Calculated results with some random noise added

With approximate HSE, we obtain for substitutional Se neighboring substitutional Au in diamond cubic silicon an acceptor ionization energy (0/-) of 0.86 eV.
With approximate HSE, we obtain for Al on Si's site next to a vacancy of Si in 4H-SiC [P63mc] (remark: Al_Si–v_Si(-1) can rearrange into a lower defect; Al_Si–v_Si can rearrange into a lower defect; v_Si can rearrange into a lower defect) a complex binding energy ((Al_Si-V_Si)⁻ from Al_Si⁻ + V_Si⁰, positive if bound) of 0.22 eV.
Calculations on Mg on C's site next to O on C's site in C [Fd-3m] with approximate HSE yield a (-/2-) CTL above the VBM of 3.97 eV.
With approximate HSE, we obtain for an Y-on-Ge substitution neighboring a N-on-O substitution in hexagonal germania (remark: N_O–Y_Ge can rearrange into a lower defect; the host may rearrange around N_O–Y_Ge(+1)) a (+/0) CTL above the VBM of 2.88 eV.
Calculations on the Ge vacancy neighboring a B-on-Ge substitution in zinc-blende SiGe (an ordered alloy) with approximate HSE (remark: B_Ge–v_Ge(-2) can rearrange into a lower defect; B_Ge–v_Ge(-3) can rearrange into a lower defect; at or just beyond a band edge in HSE06) yield a (2-/3-) CTL above the VBM of 0.92 eV.
Calculations on a Si-on-Al substitution neighboring a Si-on-Al substitution in corundum (aluminum oxide) with approximate HSE yield a complex binding energy (neutral pair from neutral constituents, positive if bound) of 1.88 eV.
Calculations on Hf on La's site next to Sr on La's site in hexagonal La2O3 [P-3m1] with approximate HSE yield an acceptor ionization energy (0/-) of 4.24 eV.
With approximate HSE, we obtain for a Sr-on-Hf substitution neighboring a N-on-O substitution in monoclinic HfZrO4 (HZO) [Pc] (an ordered alloy) (remark: the host may rearrange around N_O–Sr_Hf(+6); N_O–Sr_Hf(+6) may not be converged; the host may rearrange around N_O(+5); N_O(+5) may not be converged; the host may rearrange around Sr_Hf(+1)) a complex binding energy ((N_O-Sr_Hf)⁶⁺ from N_O⁵⁺ + Sr_Hf⁺, positive if bound) of 0.86 eV.
With approximate HSE, we obtain for Li in an interstitial position neighboring an Al-on-Ga substitution in beta-gallium(III) oxide [C2/m] a complex binding energy (neutral pair from neutral constituents, positive if bound) of 0.27 eV.
With approximate HSE, we obtain for diffusion of interstitial F in zircon-type ZrSiO4 (q=-1) a migration energy along [0 0 1] of 0.1 eV.
Calculations on H in an interstitial position neighboring the Se vacancy in 2H-tungsten diselenide with approximate HSE yield a complex binding energy (neutral pair from neutral constituents, positive if bound) of 1.68 eV.
Calculations on the Si vacancy neighboring a P-on-Si substitution in zircon-type hafnium silicate with approximate HSE (remark: P_Si–v_Si can rearrange into a lower defect; v_Si can rearrange into a lower defect) yield a complex binding energy ((P_Si-V_Si)⁰ from P_Si⁺ + V_Si⁻, positive if bound) of 0.79 eV.
Calculations on diffusion of interstitial W in wurtzite aluminum nitride (q=+2, unpaired electrons: 2) with approximate r²SCAN yield a 2D migration barrier in the (0 0 1) plane of 2.49 eV.
With approximate HSE, we obtain for Al on Zn's site next to Li on Zn's site in wurtzite ZnO [P63mc] (remark: Li_Zn probably holds its hole too weakly here) a complex binding energy ((Al_Zn-Li_Zn)⁰ from Al_Zn⁺ + Li_Zn⁻, positive if bound) of 0.2 eV.
Calculations on the Mn–vacancy pair moving on the Ti sublattice in hcp titanium with approximate r²SCAN yield a 2D migration barrier in the (0 0 1) plane of 0.96 eV.
With approximate r²SCAN, we obtain for diffusion of interstitial Ca in wurtzite gallium nitride (q=+2) a 2D migration barrier in the (0 0 1) plane of 1.14 eV.
Calculations on substitutional Sb neighboring substitutional S in diamond-cubic germanium with approximate HSE yield a complex binding energy ((S_Ge-Sb_Ge)⁺ from S_Ge⁰ + Sb_Ge⁺, positive if bound) of 0.75 eV.
With approximate HSE, we obtain for Na migration by the interstitial mechanism in ZnS [F-43m] (zinc-blende, charge +1) a 3D migration barrier of 0.6 eV.
With approximate HSE, we obtain for F on O's site next to Si on Sc's site in cubic Sc2O3 [Ia-3] a complex binding energy ((F_O-Si_Sc)⁰ from F_O⁺ + Si_Sc⁻, positive if bound) of 1.08 eV.
Calculations on the Ga vacancy neighboring a Te-on-As substitution in zinc-blende gallium arsenide [F-43m] with approximate HSE yield a (-/2-) CTL above the VBM of 0.43 eV.
Calculations on W migration by the interstitial mechanism in Si2N2O [Cmc21] (orthorhombic, charge +2, unpaired electrons: 2) with approximate r²SCAN (remark: If the spin changes on the way, to 4 unpaired electrons, the barrier in r2SCAN could be as low as 0.76 eV; If the spin changes on the way, to 4 unpaired electrons, the barrier in HSE06 could be as low as 0.77 eV) yield a migration energy along [0 0 1] of 0.97 eV.
Calculations on a Ga-on-Sn substitution neighboring an Al-on-Sn substitution in cassiterite (tin dioxide) with approximate HSE yield a complex binding energy ((Al_Sn-Ga_Sn)⁻ from Al_Sn⁰ + Ga_Sn⁻, positive if bound) of 0.1 eV.
Calculations on S on O's site next to S on O's site in monoclinic HfO2 [P21/c] with approximate HSE (remark: a level of S_O–S_O may be missing) yield a complex binding energy ((S_O-S_O)⁻ from S_O⁻ + S_O⁰, positive if bound) of 0.47 eV.
With approximate HSE, we obtain for La on Ca's site next to La on Ca's site in CaF2 [Fm-3m] a complex binding energy (neutral pair from neutral constituents, positive if bound) of 0.94 eV.
With approximate HSE, we obtain for a F-on-O substitution neighboring a C-on-O substitution in low quartz (silica) (remark: C_O–F_O(+1) has rearranged away from the named sites) a complex binding energy ((C_O-F_O)⁺ from C_O⁰ + F_O⁺, positive if bound) of 0.4 eV.
With approximate HSE, we obtain for diffusion of interstitial vanadium in rock-salt magnesium oxide (q=+2, unpaired electrons: 3) (remark: In r2SCAN a form with the displaced host atom further from the guest, or the host further rearranged, lies up to 0.2 eV below the lowest compact form) a 3D migration barrier of 1.32 eV.
Calculations on Zr migration by the interstitial mechanism in BN [F-43m] (zinc-blende, charge +2) with approximate r²SCAN yield a 3D migration barrier of 3.43 eV.
Calculations on H in an interstitial position neighboring a Mg-on-Al substitution in rhombohedral LAO with approximate HSE yield a complex binding energy (neutral pair from neutral constituents, positive if bound) of 5.54 eV.
With approximate HSE, we obtain for a Sn-on-Ga substitution neighboring a F-on-O substitution in monoclinic InGaZnO4 (IGZO) [P2/m] (an ordered alloy) a (2+/0) CTL above the VBM of 2.43 eV.
With approximate HSE, we obtain for a Ge-on-Si substitution neighboring a C-on-Si substitution in β-silicon nitride a complex binding energy ((C_Si-Ge_Si)⁰ from C_Si⁰ + Ge_Si⁰, positive if bound) of -0.13 eV.
With approximate HSE, we obtain for a N-on-O substitution neighboring a Mg-on-In substitution in c-indium(III) oxide a complex binding energy (neutral pair from neutral constituents, positive if bound) of 1.28 eV.
Calculations on Sc on Zr's site next to a vacancy of O in monoclinic ZrO2 [P21/c] with approximate HSE yield a complex binding energy ((Sc_Zr-V_O)⁺ from Sc_Zr⁻ + V_O²⁺, positive if bound) of 1.19 eV.